- B4ReW in Pmm2: ML-PBEsol intrinsic resistivity at 300 K 11.3 μΩ·cm
- Ni7SiZn6Zr2 in Immm: ML-r2SCAN intrinsic resistivity at 300 K 32.5 μΩ·cm